Output of a DFT surrogate for known or invented materials

When Ru5V4 in I4/mmm is calculated with ML-r2SCAN meta-GGA, the E_form is -0.22 eV per atom.
We ran an ML model of a dielectric-dependent hybrid + SOC on PbZrO3/AgTaO3 on a (001) Ba0.5Ca0.5TiO3 substrate (remark: this method failed a lab check) and found that its conduction-band offset (AgTaO3 minus PbZrO3) is -0.20 eV.